Approximate values from a learned model for materials that may not exist (not first-principles results):

ML-r²SCAN predicts that zinc monoarsenide (P42/mnm, #136) has a static k value of 19.4.